Surrogate-model predictions

formula & functional & remark & result \\
\hline
hexagonal Sc$_{5}$Ge$_{3}$(0001)/face-centered cubic Rh(110) stack & estimated r²SCAN+rVV10 & - & interface separation energy 5.03 J/m2 \\
cubic ScAl$_{3}$(110)/hexagonal Zr$_{5}$Ge$_{3}$(10$\bar{1}$0) stack & estimated r²SCAN+rVV10 & - & interface separation energy 3.19 J/m2 \\
rhombohedral Y$_{2}$C(0001)/body-centered cubic Mo(100) stack & estimated r²SCAN+rVV10 & - & interface separation energy 2.89 J/m2 \\
hexagonal WC(11$\bar{2}$0)/tetragonal Zr$_{3}$GeO$_{8}$(101) stack & estimated r²SCAN+rVV10 & this method failed a lab check: work of separation & interface separation energy 2.43 J/m2 \\
Tl(0001) on PdSi(111) (MnP structure) & estimated r²SCAN+rVV10 & this method has passed no lab check, and failed one on pairs that react & work of interfacial separation per unit area 1.38 J/m2 \\
P31c Si3N4(10-10) on F-43m ZnS(110) & estimated r²SCAN+rVV10 & - & interface separation energy 1.65 J/m2 \\
P63/mmc Os(10-10) on Fddd BaAu2P4(001) & estimated r²SCAN+rVV10 & this method failed a lab check: work of separation & interface separation energy 3.43 J/m2 \\
Tl(0001) on GaN(11−20) (wurtzite structure) & estimated r²SCAN+rVV10 & this method failed its lab check & work of interfacial separation per unit area 0.81 J/m2 \\
hexagonal LiPd(10$\bar{1}$1)/γ-Ni(110) stack & estimated r²SCAN+rVV10 & - & interface separation energy 3.16 J/m2 \\
orthorhombic ZrGe$_{2}$(001)/tetragonal FePt(100) stack & estimated r²SCAN+rVV10 & - & interface separation energy 3.25 J/m2 \\
hexagonal WSe$_{2}$(0001)/rhombohedral KPrO$_{2}$(0001) stack & estimated r²SCAN+rVV10 & - & interface separation energy 0.27 J/m2 \\
cubic SrHg(110)/orthorhombic CaTiO$_{3}$(001) stack & estimated r²SCAN+rVV10 & this method failed a lab check: work of separation & interface separation energy 1.45 J/m2 \\
cubic YH$_{2}$(111)/rhombohedral Bi$_{2}$Te$_{2}$S(0001) stack & estimated r²SCAN+rVV10 & this method failed a lab check: work of separation & interface separation energy 0.84 J/m2 \\
hexagonal Cd(0001)/cubic Sc$_{3}$InN(100) stack & estimated r²SCAN+rVV10 & - & interface separation energy 1.65 J/m2 \\
P63/mmc PtSb(10-10) on P63/mmc Zn(0001) & estimated r²SCAN+rVV10 & - & interface separation energy 1.19 J/m2 \\
trigonal Zr$_{5}$Te$_{6}$(11$\bar{2}$0)/monoclinic TaSe$_{3}$(001) stack & estimated r²SCAN+rVV10 & - & interface separation energy 1.12 J/m2 \\